Estimates, from a fitted model

Columns: ML-estimated band-gap energy [eV]; ML-estimated dielectric constant; ML-estimated high-frequency dielectric constant
Ca0.45Ba2.55MgSb2O9: 4.29 16.3 3.60
Ga1.65Cu0.22Se2.78: 1.85 10.4 6.8
La2VCuO6: 0.97 24.7 6.4
Ba3Pr2(AsSe4)4: 1.61 14.2 6.8
Ba3Mo2IrO9: 0.68 23.4 5.8
Tl2GeS0.46O2.54: 2.47 15.3 4.93
Li4Cd2SO7: 4.49 8.6 2.83
PdSe0.04S1.96: 0.78 14.2 12.1
Bi6Pb6S17: 0.90 90 13.2
Cu2MnSi0.05Ge0.95S4: 2.25 9.8 7.0
hexagonal KCdAs (P6_3/mmc, #194): 0.49 13.5 9.3
CaGeN2: 3.71 14.6 4.92
K3Al13S21: 3.81 9.1 4.30
CBrO: 4.17 3.68 2.99
CsCd4Ga5Se12: 2.28 9.9 5.9
Al0.09In0.91P: 1.57 12.2 9.1